Machine-learning estimates, not calculations

Task: estimate the ML-estimated r²SCAN+rVV10 result for the P63/mmc Co(0001)/Pm-3m KHgF3(110) interface (remark: this method failed a lab check: work of separation).
Answer: work of separation 1.71 J/m²

Task: estimate the ML-estimated r²SCAN+rVV10 result for the Fm-3m Au(100)/R-3m As(0001) interface.
Answer: work of separation 1.2 J/m²

Task: estimate the ML-estimated r²SCAN+rVV10 result for P63/mmc Ru(0001) on I4/mcm Ni2B(211).
Answer: work of separation 4.94 J/m²

Task: estimate the ML-estimated r²SCAN+rVV10 result for the C2/m CuAl(11-2)/Cmcm VB(111) interface.
Answer: work of separation 3.24 J/m²

Task: estimate the ML-estimated r²SCAN+rVV10 result for Cmcm MgTi2O5(110) on Pmc21 AlInN2(010) [wurtzite (10-10)].
Answer: work of separation 2.1 J/m²

Task: estimate the ML-estimated r²SCAN+rVV10 result for the I4/mmm MoSi2(001)/Pbam Ca2SnO4(101) interface (remark: this method failed a lab check: work of separation).
Answer: work of separation 1.67 J/m²

Task: estimate the ML-estimated r²SCAN+rVV10 result for the Pnma IrGe(001)/P-6m2 MoP(10-10) interface.
Answer: work of separation 2.24 J/m²

Task: estimate the ML-estimated r²SCAN+rVV10 result for the F-43m VFeSb(110)/P4mm BaTiO3(110) interface.
Answer: work of separation 2.01 J/m²

Task: estimate the ML-estimated r²SCAN+rVV10 result for R-3m NaHF2(11-20) on I222 Ag2BaSnSe4(001).
Answer: work of separation 0.32 J/m²

Task: estimate the ML-estimated r²SCAN+rVV10 result for the F-43m SiGe(110)/C2/c ZrMo2O8(001) interface.
Answer: work of separation 0.95 J/m²

Task: estimate the ML-estimated r²SCAN+rVV10 result for the I4/mcm Ta2Ni(110)/P42/mnm CoGa3(111) interface.
Answer: work of separation 4.1 J/m²

Q: What does ML-estimated r²SCAN+rVV10 give for the I4/mcm TlInTe2(110)/R-3m CsICl2(01-12) interface?
A: The work of separation is 0.26 J/m².

Task: estimate the ML-estimated r²SCAN+rVV10 result for I4/mmm La2BiO2(103) on P42/mnm RuO2(110).
Answer: work of separation 2 J/m²

Task: estimate the ML-estimated r²SCAN+rVV10 result for the I-42d SiO2(001)/Fm-3m HfO2(110) interface.
Answer: work of separation 2.85 J/m²

Task: estimate the ML-estimated r²SCAN+rVV10 result for Pb(111) on NaF(110) (rock salt type) (remark: this method failed a lab check: a work of adhesion's change between two substrates).
Answer: work of separation 0.33 J/m²

Q: What does ML-estimated r²SCAN+rVV10 give for the R-3m Pt3Te4(0001)/R-3m TlErS2(0001) interface (remark: this method failed a lab check: work of separation)?
A: The work of separation is 0.29 J/m².